Estimates for ideal, clean interfaces

Within surrogate r²SCAN+rVV10, Ti(0001) bonded to TiSi2(111) (C54 type) (remark: this method has passed no lab check, and failed one on pairs that react) is found to have an interfacial cleavage energy of 3.87 J/m².